Si (001) with an YIr₂ overlayer, with Mg segregated at the interface by ML-r2SCAN with HSE06 band edges (remark: this method failed a lab check) => hole barrier 0.66 eV
Nb2Se3 on ZnO(000-1) by ML-r2SCAN with HSE06 band edges (remark: this method failed a lab check) => hole barrier 1.70 eV
4H-SiC (0001) with a V₃Pd overlayer by ML-r2SCAN with HSE06 band edges (remark: this method failed a lab check) => hole barrier 2.11 eV
InGaAs₂ (001) with a ScPd₂Ga overlayer by ML-r2SCAN with HSE06 band edges (remark: this method failed a lab check) => hole barrier 0.77 eV
c-BN (001) with a Sc₅Si₃ overlayer by ML-r2SCAN with HSE06 band edges (remark: this method failed a lab check) => hole barrier 2.61 eV
Ge (001) with an IrSn₂ overlayer by ML-r2SCAN with HSE06 band edges (remark: this method failed a lab check) => hole barrier -0.04 eV
3C-SiC (001) with a MoAl₅ overlayer by ML-r2SCAN with HSE06 band edges (remark: this method failed a lab check) => hole barrier 1.75 eV
InAlAs₂ (001) with an Y₅Si₃ overlayer by ML-r2SCAN with HSE06 band edges (remark: this method failed a lab check) => hole barrier 1.17 eV
CdZnTe₂ (001) with a Ta₂C overlayer by ML-r2SCAN with HSE06 band edges (remark: this method failed a lab check) => hole barrier 0.73 eV
ScRe2 on β-Ga2O3(100) by ML-r2SCAN with HSE06 band edges (remark: this method failed a lab check) => hole barrier 4.05 eV
AlN (101̄0) with a ZrOs overlayer by ML-r2SCAN with HSE06 band edges (remark: this method failed a lab check) => hole barrier 3.09 eV
Si (001) with a LaPd₅ overlayer, with As segregated at the interface by ML-r2SCAN with HSE06 band edges (remark: this method failed a lab check) => hole barrier 0.65 eV